Estimates for ideal, clean interfaces

formula & method & remark & interface separation energy [J/m2] \\
\hline
hexagonal YSi₂(101̄1)/Ta₂N(101̄0) interface & ML-estimated r2SCAN+rVV10 & - & 3.12 \\
Fd-3m LiGa(111) on R-3m PtCoO2(0001) & ML-estimated r2SCAN+rVV10 & - & 3.95 \\
Pt(100)/KInTe₂(211) interface & ML-estimated r2SCAN+rVV10 & this method failed a lab check: work of separation & 1.97 \\
Ti₅Te₄(110)/GaO₂H(100) interface & ML-estimated r2SCAN+rVV10 & this method failed a lab check: work of separation & 0.37 \\